Predictions of a model fitted to DFT for materials that may not exist

Formula  Symmetry  System  Functional  Remark  Result
ordered Sc3In0.75Ga0.25 (100) surface  P4/mmm  -  ML-DFT-r2SCAN  -  surface energy 1.27 J/m2
Ba32.4Y16Zr3.1O20.4N28.1 glass  -  -  ML-r²SCAN with HSE06's shift  a learned potential made the glass; this method failed a lab check  predicted Tauc gap 2.41 eV
Ag16O19F5  P1  -  ML-r²SCAN+rVV10  -  predicted band gap 0.00 eV
tricalcium silicate (100) surface  I4/mcm  from the bulk band edges  ML-DFT-HSE06  -  ionization energy 3.97 eV
1L-ZrSe2 supported on Ta(100)  -  -  ML-r²SCAN+rVV10  -  unrelaxed work of separation 2.52 J/m²
I41/a ZrGeO4(001) on C2/c CaAl4O7(100)  -  -  ML-r²SCAN+rVV10 with HSE06 band edges  -  valence offset (film less substrate) -0.91 eV
RaLi7Sn3Po2Rh9  Pmm2  -  ML-r²SCAN+rVV10  -  shear modulus 40.3 GPa
Ta3Al6Zn3FeCo7  P-3m1  -  ML-DFT-r2SCAN  -  energy of formation -0.29 eV/atom